Machine-learning estimates, not calculations

Task: estimate the estimated HSE06 result for Li on W's site next to interstitial N in 2H-WSe2 (P63/mmc).
Answer: binding energy (positive if they attract) (Li_W(-1) + N_i(+1) → Li_W–N_i(0)) 2.34 eV

Task: estimate the ML-HSE06 result for S_O-Hᵢ in α-Al₂O₃ (R3̄c) (remark: shallow levels aren't counted).
Answer: transition level below conduction band (+1/-1) 2.36 eV

Task: estimate the surrogate HSE06 result for B_C-Hᵢ in cubic diamond (C) (remark: shallow levels aren't counted).
Answer: transition level above valence band (-1/-2) 5.05 eV

Task: estimate the ML-estimated HSE06 result for As_Ge-Zn_Ge in alpha-Ge.
Answer: binding energy (positive if they attract) (As_Ge(+1) + Zn_Ge(-2) → As_Ge–Zn_Ge(-1)) 0.87 eV

Q: What does estimated HSE06 give for As_C-P_Si in 4H-SiC (remark: shallow levels aren't counted)?
A: The transition level above valence band (+2/0) is 2.55 eV.

Q: What does estimated HSE06 give for Ca_Mo-Nb_Mo in 2H-MoS₂?
A: The binding energy (positive if they attract) (Ca_Mo(-2) + Nb_Mo(-1) → Ca_Mo–Nb_Mo(-3)) is -0.96 eV.

Q: What does estimated HSE06 give for Cl on N's site next to F on N's site in Si2N2O (Cmc21)?
A: The binding energy (positive if they attract) (Cl_N(-2) + F_N(-2) → Cl_N–F_N(-4)) is -0.6 eV.

Q: What does ML-predicted r²SCAN give for migration of the As interstitial in wurtzite GaN (5+ charge state)?
A: The migration barrier is 2.1 eV.

Q: What does estimated HSE06 give for P on Si's site next to interstitial Cu in α-quartz SiO2 (P3221) (remark: shallow levels aren't counted)?
A: The transition level above valence band (+2/0) is 3.85 eV.

Q: What does ML-predicted HSE06 give for Te_O-Niᵢ in baddeleyite-type HfO₂ (remark: shallow levels aren't counted)?
A: The transition level above valence band (+6/+4) is 0.88 eV.

Task: estimate the estimated HSE06 result for Ag_Zn-Coᵢ in wurtzite ZnO.
Answer: binding energy (positive if they attract) (between neutral defects) 2.3 eV

Q: What does ML-estimated HSE06 give for vacancy-assisted diffusion of substitutional F on As sites in zinc-blende GaAs (1- charge state)?
A: The migration barrier is 2.52 eV.

Q: What does ML-predicted HSE06 give for Mg on Ge's site next to W on Si's site in zinc-blende SiGe (F-43m) (an ordered alloy)?
A: The binding energy (positive if they attract) (Mg_Ge(-2) + W_Si(+2) → Mg_Ge–W_Si(0)) is 1.93 eV.

Q: What does estimated HSE06 give for As_Cd-La_Cd in zinc-blende CdTe?
A: The binding energy (positive if they attract) (As_Cd(+1) + La_Cd(+1) → As_Cd–La_Cd(+2)) is 0.01 eV.

Task: estimate the surrogate HSE06 result for C_N-Sr_Si in β-Si₃N₄ (P6₃/m) (remark: shallow levels aren't counted).
Answer: transition level below conduction band (+2/+1) 5.03 eV

Q: What does estimated HSE06 give for F_O-Sc_Si in zircon (ZrSiO₄)?
A: The binding energy (positive if they attract) (Fermi level at mid-gap) is 1.03 eV.

Q: What does ML-HSE06 give for Ti on Ga's site next to W on Ga's site in β-Ga2O3 (C2/m) (remark: shallow levels aren't counted)?
A: The transition level below conduction band (+2/+1) is 1.01 eV.

Q: What does estimated HSE06 give for N on Si's site next to interstitial Fe in diamond cubic Si (Fd-3m)?
A: The binding energy (positive if they attract) (N_Si(0) + Fe_i(+1) → N_Si–Fe_i(+1)) is 1.02 eV.

Q: What does ML-predicted r²SCAN give for migration of the Sb interstitial in orthorhombic YF₃ (5+ charge state)?
A: The migration barrier is 2.37 eV.

Task: estimate the ML-estimated HSE06 result for Si on B's site next to interstitial Fe in h-BN (P63/mmc) (remark: shallow levels aren't counted).
Answer: transition level above valence band (+1/0) 2.97 eV

Task: estimate the surrogate HSE06 result for Hf_Mg-Hᵢ in B1 MgO.
Answer: binding energy (positive if they attract) (Hf_Mg(0) + H_i(-1) → Hf_Mg–H_i(-1)) 0.78 eV

Task: estimate the ML-predicted HSE06 result for Ag_Zr-B_Zr in m-ZrO₂.
Answer: binding energy (positive if they attract) (Ag_Zr(0) + B_Zr(+1) → Ag_Zr–B_Zr(+1)) 1.36 eV

Task: estimate the ML-HSE06 result for Cl on Te's site next to interstitial Cr in ZnTe (F-43m).
Answer: binding energy (positive if they attract) (between neutral defects) 0.69 eV

Q: What does ML-predicted HSE06 give for migration of the S interstitial in ordered ferroelectric ZrHfO₄ (neutral charge state)?
A: The migration barrier is 0.92 eV.